Estimated by a model fitted to DFT

| Compound | Functional | Remark | Work of separation [J/m²] |
|---|---|---|---|
| cubic TiC(100)/cubic SiC₂N₄(100) junction | ML-estimated r2SCAN+rVV10 | this method failed a lab check: work of separation | 0.88 |
| orthorhombic Fe₃Al₂Si₄(001)/cubic LiCl(100) junction | ML-estimated r2SCAN+rVV10 | this method failed a lab check: work of separation | 0.53 |
| tetragonal ZrH₂(101)/cubic LaSe(100) junction | ML-estimated r2SCAN+rVV10 | - | 1.1 |
| monoclinic TaAs₂(101̄)/fcc Au(111) junction | ML-estimated r2SCAN+rVV10 | - | 1.41 |
| orthorhombic Sr₂PdO₃(101)/monoclinic Ga₂Se₃(010) junction | ML-estimated r2SCAN+rVV10 | - | 1.13 |
| cubic Ba₃SnO(100)/orthorhombic ScGe₂(010) junction | ML-estimated r2SCAN+rVV10 | - | 1.86 |
| Fm-3m Co2MnSn(100) on Fm-3m GdSb(100) | ML-estimated r2SCAN+rVV10 | - | 2.84 |
| hexagonal Hf(101̄1)/tetragonal CuAl₂(211) junction | ML-estimated r2SCAN+rVV10 | - | 3.54 |